Surrogate-model predictions

| compound | system | method | fixed-charge binding energy for F_O(+1) + N_O(+2) → F_O–N_O(+3) [eV] |
|---|---|---|---|
| bixbyite Sc2O3 | nearest-neighbour pair of one F atom in place of a host O atom and substitutional N on the O site | ML-HSE06 | -0.41 |